Surrogate-model predictions

According to ML-estimated r²SCAN+rVV10, an Im3̄m Ta(111)/Im3̄m Li(110) junction has a work of separation of 2.22 J/m².

At the ML-estimated r²SCAN+rVV10 level, a P4₁2₁2 SiO₂(001)/Pnma GeSe(001) junction shows a work of separation of 1 J/m².